Estimated by a model fitted to DFT

## α-SnWO₄(010)/rhombohedral lithium cobalt oxide (0001) interface
estimated r²SCAN+rVV10 results
work of separation: 1 J/m²

## CsCl-type TbZn(110)/cubic rubidium hydride (100) interface
estimated r²SCAN+rVV10 results
remark: this method failed a lab check: work of separation
work of separation: 0.8 J/m²

## orthorhombic calcium bromide (110)/orthorhombic Te₂SO₇(010) interface
estimated r²SCAN+rVV10 results
work of separation: 0.2 J/m²

## tungsten(110)/cobalt disilicide (110) interface
estimated r²SCAN+rVV10 results
remark: this method has passed no lab check, and failed one on pairs that react
work of separation: 4.6 J/m²

## rock-salt lithium fluoride (100)/cubic gallium antimonide (100) interface
estimated r²SCAN+rVV10 results
work of separation: 0.3 J/m²

## orthorhombic Pd₃B(010)/hexagonal rhenium(0001) interface
estimated r²SCAN+rVV10 results
work of separation: 4 J/m²

## perovskite gadolinium scandate (100)/ε-GaSe(0001) interface
estimated r²SCAN+rVV10 results
work of separation: 0.4 J/m²

## Pm-3m ErMg(111) on Fm-3m Ir2P(100)
estimated r²SCAN+rVV10 results
work of separation: 4.6 J/m²

## monoclinic Ni₃Sn₄(001)/rhombohedral Sb₂Te₂Se(0001) interface
estimated r²SCAN+rVV10 results
remark: this method failed a lab check: work of separation
work of separation: 0.6 J/m²

## cubic nickel monoaluminide (110)/β-BaCu₄S₃(010) interface
estimated r²SCAN+rVV10 results
remark: this method failed a lab check: work of separation
work of separation: 0.6 J/m²

## fcc platinum(100)/cubic barium selenide (100) interface
estimated r²SCAN+rVV10 results
remark: this method failed a lab check: work of separation
work of separation: 1.5 J/m²

## oP₁₀-CrB₄(101)/spinel magnesium scandium sulfide (100) interface
estimated r²SCAN+rVV10 results
remark: this method failed a lab check: work of separation
work of separation: 1.3 J/m²

## fluorite-type nickel disilicide (110)/cubic MgSe₂(110) interface
estimated r²SCAN+rVV10 results
remark: this method failed a lab check: work of separation
work of separation: 0.8 J/m²

## orthorhombic Zr₂Se(010)/bcc sodium(110) interface
estimated r²SCAN+rVV10 results
work of separation: 1 J/m²

## cubic Mo₃Ga(100)/tetragonal TiGa₃(001) interface
estimated r²SCAN+rVV10 results
work of separation: 4 J/m²

## gold(001)/titanium monoboride (210) interface
estimated r²SCAN+rVV10 results
remark: this method has passed no lab check, and failed one on pairs that react
work of separation: 3.2 J/m²

## bcc sodium(110)/tetragonal lanthanum copper oxyselenide (100) interface
estimated r²SCAN+rVV10 results
remark: this method failed a lab check: work of separation
work of separation: 0.7 J/m²

## hexagonal samarium(0001)/L12 ScRh₃(111) interface
estimated r²SCAN+rVV10 results
work of separation: 3.6 J/m²

## Pm-3m TbMg(110) on Im-3m Ta(100)
estimated r²SCAN+rVV10 results
work of separation: 2.6 J/m²

## calcium(111)/TaN-ended ε-TaN-structured tantalum nitride (0001) interface
estimated r²SCAN+rVV10 results
remark: this method has passed no lab check, and failed one on pairs that react
work of separation: 3.3 J/m²

## R-3 ZnTiO3(0001) on F-43m ZnTe(111)B
estimated r²SCAN+rVV10 results
work of separation: 1 J/m²

## CuZn(110) on Ti-ended Ti3AlC2(0001) (312 MAX structure)
estimated r²SCAN+rVV10 results
remark: this method has passed no lab check, and failed one on pairs that react
work of separation: 3.8 J/m²

## cubic Co₂MnGa(110)/tetragonal CoPt(100) interface
estimated r²SCAN+rVV10 results
work of separation: 4.4 J/m²

## cubic AuZn(110)/orthorhombic barium titanate (100) interface
estimated r²SCAN+rVV10 results
remark: this method failed a lab check: work of separation
work of separation: 1 J/m²